Every entry in this file is a machine-learned estimate of what the listed functional would return, not a calculated or measured result. Some random noise has been added.

For interstitial Ru located at the Si(110)/RuO2 boundary (remark: an idealized interface), ML-estimated r2SCAN gives the interfacial segregation energy (energy at the preferred interface site, taking the semiconductor interior as zero) as -0.5 eV.
What does ML-estimated HSE06 give for the pair dissociation energy (energy needed to split the neutral pair into isolated neutral defects) of a defect pair in SiGe with the Sc interstitial next to one Sc atom in place of a host Ge atom? about 2.40 eV.
Next is V3Pd (relaxed from COD 1523039) on Ge(110) with substitutional Mg on the Ge site at the interface (remark: an idealized interface), where ML-estimated r2SCAN puts the bulk-to-interface segregation energy at about -2.2 eV.
With exchange and correlation described by ML-estimated r2SCAN+rVV10, the interfacial work of separation (both surfaces relaxed, impurity retained by the one that binds it more strongly) for RuAl(110) deposited over 8.2 atoms of Cl per square nanometre on W-ended WC(0001) (tungsten carbide structure) (remark: this method has passed no lab check, and failed one on pairs that react) is about 0.68 J/m².
For Au(001) on bixbyite-type In2O3(110) with B at a coverage of 1/4 ML where the two meet (remark: not checked against measurements), the relaxed separation work expected from ML-estimated r2SCAN is 0.4 J/m2.
When an extra B atom between lattice sites at the YNi (relaxed from COD 2106095)/Si(001) interface (remark: an idealized interface) is treated with ML-estimated r2SCAN, the interface segregation energy is about -3.8 eV.
Next is the 1NN complex of an interstitial Fe atom with a single C atom replacing Ge in SiGe, ordered as zinc blende (the real alloy is random) (remark: all defects neutral), where ML-estimated HSE06 puts the pair binding energy at 0.6 eV.
The ML-estimated r2SCAN result for the bulk-to-interface transfer energy (dopant energy at the best interface site minus that in the semiconductor) of Mn at an interstitial site at the boundary between Ge(111) and a film of Cr3Ge (remark: an idealized interface) is about -3.6 eV.
Modelling Y3Si5 (AlB2 type with ordered vacancies) on SiGe(110) with Al at an interstitial site at the interface (remark: an idealized interface) with ML-estimated r2SCAN, one finds that the dopant segregation energy (best interface site relative to the semiconductor interior, negative if the interface is preferred) is -2.0 eV.
For a single C interstitial immediately neighbouring Bi on the Si sublattice in SiGe, ordered as zinc blende (the real alloy is random), the association energy (energy released on pairing, with all species neutral) at the ML-estimated HSE06 level of theory is 0.96 eV.
